LaCuAs2 [P4/nmm] was studied in ML-r2SCAN+rVV10, where its total density of states (TDOS) at E_F equals 0.23 per eV per atom.

Within ML-r²SCAN, KBa2As [P-3m1] is found to have an estimated band gap with SOC of 0.0 eV.